Estimates, from a fitted model

For each compound: ML-estimated energy gap [eV]; ML-estimated enthalpy of formation [eV/atom]; ML-estimated incompressibility [GPa]; ML-estimated mean atomic volume [Å³]; ML-estimated high-frequency permittivity
Sr4Sm2B4Ir2O17, 2.34 -2.80 114 12.43 3.69
Na2Cd0.06Zn5.94S7, 3.33 -1.07 55 20.6 4.58
RbAs0.99P0.01F6 [R-3], 7.70 -2.61 9.1 15.29 1.88
SrNd2O4, 4.87 -3.53 108 15.91 4.17
Se2H18N19, 3.62 0.14 11.9 9.90 2.89
Tb2PCl3 [Ibam], 1.96 -2.28 41.4 26.2 4.73
In3TbNa4Se8, 2.42 -1.18 36.3 25.4 6.0
Cu0.95Ti0.05Cl, 2.67 -0.75 40.2 19.93 4.29
KEuSbSe4, 1.01 -1.13 27.1 29.5 8.4
ZnBaSiTe2Se2, 2.20 -1.04 29.9 30.6 6.3
Er0.19Mn1.81O3, 1.21 -2.20 178 10.17 6.6
Eu2GeO4, 2.32 -2.87 85 15.55 3.76
Ta0.5Ti0.08N0.92O1.5, 2.98 -1.71 69 14.31 4.21
SnNaSb, 0.38 -0.29 25.9 31.4 12.6
K0.05Cs0.95GdCdTe3, 2.09 -1.23 19.3 37.4 6.5
TaHoS4, 1.65 -1.60 67 21.5 8.1
Sr2Sb2Te3O2, 1.09 -1.48 35.7 27.0 13.7
LaK3F6, 9.42 -3.56 33.5 19.34 1.94
SCl4, 3.26 -0.30 7.4 28.2 3.73
Ni3Sb2SO11, 3.27 -1.50 121 11.27 3.50
F0.3H2.7La, 2.58 -1.00 61 12.30 5.4
Cu2ZnSn0.23Ge0.77S4 [I-4], 1.97 -0.59 81 19.01 7.1
NdYbO2.94S0.06, 3.94 -3.74 148 14.24 4.06
Sn3AsO5F, 2.72 -1.70 38.5 16.33 4.62